CrCuNb$_{3}$Ti$_{14}$ (#129) | ML-r²SCAN | bulk modulus of elasticity: 112 GPa
(0001) Ni$_{3}$Si$_{4}$ surface (#166) | ML-r²SCAN | azimuthally averaged tensile surface stress: 0.2 N/m
Mn2Cu3Al (P63/mmc) | ML-r²SCAN | mean ε2 over 800–2500 nm (interband only, no Drude term): 47
Al$_{2}$BH$_{3}$O$_{6}$ (#156) | ML-r²SCAN+rVV10 | m*$_{h}$,∥c: 9 m0
BBr$_{5}$Cl$_{5}$Y$_{6}$ (#89) | ML-r²SCAN+rVV10 | Ranganathan–Ostoja-Starzewski anisotropy index: 0.6
ErSSe (#62) | ML-vdW-DF-cx | volumetric mass density: 7.4 g/cm^3
BaK$_{2}$N$_{6}$NiO$_{12}$ (#202) | ML-r²SCAN+U | phonon cutoff frequency: 1424 cm⁻¹
MoNa$_{2}$S$_{4}$ (#70) | ML-r²SCAN | heat capacity per unit mass at constant volume and 298 K: 0.58 kJ/(kg K)